Source of all values: a machine-learned model estimating the named method's output, not calculations or measurements. Some random noise has been added.

Within ML-HSE06, the neutral-pair binding energy for one Cl atom in an interstitial position next to one W atom in an interstitial position in Ge comes to 0.33 eV.
Density functional theory with ML-r2SCAN+rVV10 puts the work of separation (relaxed separated slabs minus the joined interface, per unit area, with the impurity on its preferred side) for the interface between Nb(110) and La2O3(0001) (A-type sesquioxide structure) containing an amount of S equivalent to 0.42 ML (remark: this method failed a lab check: a work of adhesion's change between two substrates) at 0.84 J/m2.
Note that the ML-r2SCAN dopant segregation energy for the Li_i defect placed at the NiP3 (relaxed from COD 1526484)-on-Si(110) interface (remark: an idealized interface) is about -0.7 eV.
We report the ML-HSE06 defect binding energy (pair and separate parts all uncharged, positive means bound) for Ca substituting for Si immediately neighbouring the Al interstitial in silicon as 2.9 eV.
For reference, the ML-r2SCAN relaxed interfacial work of separation for the Bi(0001)/molybdenum disilicide-type MoSi2(110) interface with 0.43 ML of Cl (remark: not checked against measurements) is 0.1 J/m2.
In ML-r2SCAN, the energy of segregation (dopant at the optimal interface site minus dopant in the semiconductor) associated with the TaRh3/Si(110) heterointerface hosting one Sb atom in place of a host Si atom (remark: an idealized interface) is about -0.93 eV.
The entry for Mo(110) on V-ended A15-type V3Si(001) with 6.9e14 atoms/cm² of N trapped beneath the film (remark: this method has passed no lab check, and failed one on pairs that react) records the ML-r2SCAN+rVV10 relaxed separation work (lower of the values for leaving the impurity on the film or on the substrate) as 3.9 J/m².
With the ML-r2SCAN functional, the interface segregation energy (lowest-energy interface site minus semiconductor bulk site) for the Sc_i defect sitting between the amorphous HfO2 film and the Si(001) surface (remark: an idealized interface; a learned potential made the glass) works out to -3.91 eV.
ML-r2SCAN puts the work of adhesion (energy per area to part the interface into relaxed surfaces, leaving the impurity where the energy is lower) for Rh(001) on orthorhombic perovskite-type CaTiO3(100) with B at an areal density of 8.6 nm^-2 between them (remark: not checked against measurements) at 1.70 J/m2.
Result for Ag(111) in contact with W2C(111) (ζ-Fe2N structure) across an interface containing O at an areal density of 7.1 nm^-2 (remark: this method has passed no lab check, and failed one on pairs that react), ML-r2SCAN+rVV10 level, interfacial work of separation: 0.88 J/m2.
The relaxed film-substrate work of separation that ML-r2SCAN+rVV10 assigns to an interface holding 6.5 atoms of N per square nanometre between Pd(001) and W-ended W2B(001) (CuAl2 structure) (remark: this method has passed no lab check, and failed one on pairs that react) is 3.11 J/m².
[ML-r2SCAN+rVV10] The interfacial work of separation for Pt(111) on Ga-ended 211 MAX-type Ti2GaC(0001) with Al at 8.8 atoms per nm² where the two meet (remark: this method has passed no lab check, and failed one on pairs that react) is 3.10 J/m2.
Checked the ML-r2SCAN+rVV10 work of separation after relaxation for CoSi2(110) (fluorite structure) covered first with 1.3e15 F atoms per square centimetre and then with Bi(0001) (remark: this method has passed no lab check, and failed one on pairs that react) and got about 0.5 J/m2.
Turning to the vacancy-centred In4V cluster in germanium with the Ni interstitial attached, the ML-HSE06 incremental binding energy (separate cluster and interstitial minus the combined complex, all neutral) amounts to about 1.4 eV.
For the S_i defect at the boundary between Ge(001) and a film of ErSi (remark: an idealized interface), the interfacial dopant segregation energy expected from ML-r2SCAN is -2.7 eV.
Note on O substituting for Se immediately neighbouring a single Ta adatom in monolayer MoSe2: pair binding energy (neutral charge states, negative if unbound) with ML-HSE06 is 1.3 eV.
The ML-r2SCAN+rVV10 number for the separation energy per unit area (after relaxation, impurity kept on the side that minimizes the energy) of Ir(111) deposited over C at 8.0 atoms per nm² on MgWO4(010) (wolframite structure) (remark: this method failed a lab check: a work of adhesion's change between two substrates) is 0.7 J/m2.
For silicon containing one Hf atom in an interstitial position attached to the dopant-decorated vacancy P2V, the neutral-interstitial binding energy at the ML-HSE06 level of theory is 3.1 eV.
